Machine-learning estimates for known or invented materials (not simulated directly).

Task: estimate the ML-r2SCAN result for Sr₂PdSn₂ (space group C2/m, #12).
Answer: ωp 2.97 eV

Task: estimate the ML-r2SCAN result for the Cl_Ga–Ga_Cl double antisite in GaOCl (gallium oxychloride) (space group Pmmn, #59) (charge: 0).
Answer: formation energy of a pair of neighbouring anti-site defects 7.30 eV

Q: What does ML-r2SCAN+rVV10 give for a-Hf-Si-Nb-Ta-O (cation ratio Hf:Si:Nb:Ta = 56:21:15:8) (remark: a learned potential made the glass)?
A: The formation energy per atom is -3.35 eV/atom.

Q: What does ML-r2SCAN give for the (1 1 0) face of Mg₈Al₇RuCr₈In₈ (space group F4̄3m, #216)?
A: The r²SCAN ΔE_ads(H) is -0.64 eV.

Q: What does ML-r2SCAN give for the Ag_Pd–Pd_Ag double antisite in ScPd₂Ag (space group P4/mmm, #123) (charge: 0)?
A: The formation energy of a pair of neighbouring anti-site defects is 0.18 eV.

Q: What does ML-r2SCAN give for Ir₂TiSi (space group Cmcm, #63)?
A: The estimated bandgap energy is 0.00 eV.

Task: estimate the ML-r2SCAN+rVV10 with HSE06 band edges result for ZrNCl monolayer in contact with Ru(112̄0) (remark: this method failed a lab check).
Answer: n-type Schottky barrier 0.00 eV

Task: estimate the ML model of a learned potential result for amorphous Si55La45 oxynitride with 35% N.
Answer: density ρ 4.68 g/cc

Task: estimate the ML-HSE06+SOC result for GaAs0.8125P0.1875/GaAs on Si(110) (remark: this method failed a lab check).
Answer: CBM of GaAs relative to GaAs₀.₈₁₂₅P₀.₁₈₇₅ -0.05 eV

Task: estimate the ML-r2SCAN+rVV10 result for a-Al-Na-O (cation ratio Al:Na = 59:41) (remark: a learned potential made the glass).
Answer: Young's modulus 81 GPa

Task: estimate the ML-r2SCAN result for Zr₃Co₅Al₆ (space group Fm3̄m, #225).
Answer: ωp 1.97 eV

Q: What does ML-r2SCAN give for FeMnC (space group P21212)?
A: The ωp is 2.56 eV.